| compound | space group | system | theory | remark | result |
|---|---|---|---|---|---|
| Ge3SiO8 | Cmmm | interstitial Cu | an ML model of the study of a defect (r2SCAN, against HSE06's band edges) | further charges may be stable | ΔH_f of the defect at E_F = E_VBM + E_g/2 in its most favorable growth limit 4.22 eV |
| amorphous tantalum silicon scandium aluminum oxide (Si/(Ta+Si+Sc+Al) = 0.34, Sc/(Ta+Si+Sc+Al) = 0.22, Al/(Ta+Si+Sc+Al) = 0.09) | - | - | an ML model of a learned potential | - | mass density ρ_m 4.55 g cm⁻³ |
| SrBiCuTe₃ | Amm2, no. 38 | - | ML-HSE | - | estimated band-gap energy 0.97 eV |
| beta-tungsten | - | Al in dilute solid solution | ML-r²SCAN | - | ΔH_sol (elemental solute reference) 0.01 eV |